* Cr(110)/NaF(001) (rock salt structure): ML-r2SCAN+rVV10 with HSE06 band edges electron Schottky barrier 3.02 eV
* tetragonal Rb$_2$Na$_2$Mg$_2$Al$_2$Zn$_4$S$_{11}$ (space group No. 82): ML-r2SCAN+rVV10 effective mass of electrons 0.30 m₀
* amorphous Sc44Sb28Y19Al9 oxynitride with 31% N: an ML model of a learned potential density 4.57 g/cc
* KScCr2O8 (space group P-3m1), Cr migration by the interstitial mechanism, charge: 2, path: the easiest: ML-HSE06 on a learned potential's paths migration energy 1.23 eV
* Cu$_3$VS$_4$(110) [P$\bar{4}$3m]/RbCl(100) [Fm$\bar{3}$m]: ML-r2SCAN+rVV10 with HSE06 band edges valence band offset of Cu$_3$VS$_4$ with respect to RbCl 2.86 eV
* tetragonal Th$_2$Cu$_2$Hg (space group No. 127): ML-r2SCAN+rVV10 modulus of elasticity in shear 31.6 GPa
* monoclinic K$_3$USn$_2$O$_6$ (space group No. 12): ML-r2SCAN+rVV10 E$_{form}$ -2.22 eV/atom
* non-crystalline As$_{17}$Sb$_{28}$Te$_{29}$Se$_{26}$ (at.%): ML-r2SCAN meta-GGA (remark: a learned potential made the glass) static k value 31.4
* orthorhombic Rb$_2$Mn$_3$TlGaTe$_4$Se$_3$ (space group No. 55): ML-r2SCAN+rVV10 predicted band gap 0.97 eV
* orthorhombic SrSi$_2$As$_2$S$_2$(1 0 1) (space group No. 70): ML-r2SCAN+rVV10 specific surface energy 0.59 J m-2
* non-crystalline Si$_{0.79}$Al$_{0.21}$O$_{1.378}$N$_{0.345}$: ML-r2SCAN with HSE06's shift (remark: a learned potential made the glass; this method failed a lab check) predicted Tauc gap energy E$_T$ 5.90 eV
* HgAlPSe (space group Pca21), Al migration by the vacancy mechanism, charge: 2, path: the easiest: ML-HSE06 on a learned potential's paths migration energy 1.51 eV
* Mo (space group Im-3m), dilute Hf solute: ML-r2SCAN meta-GGA solution energy relative to the elemental solute -0.46 eV
* trigonal C$_4$H$_6$Na$_2$F$_6$O$_7$S$_2$ (space group No. 164): ML-HSE06 hybrid DFT predicted band gap 7.95 eV
* orthorhombic Rh$_2$AlAs$_2$ (space group No. 38): ML-r2SCAN meta-GGA predicted band gap 0.00 eV
* amorphous Si85Sc15 oxide: ML-HSE06 hybrid DFT (remark: a learned potential made the glass) predicted band gap including tail states 5.90 eV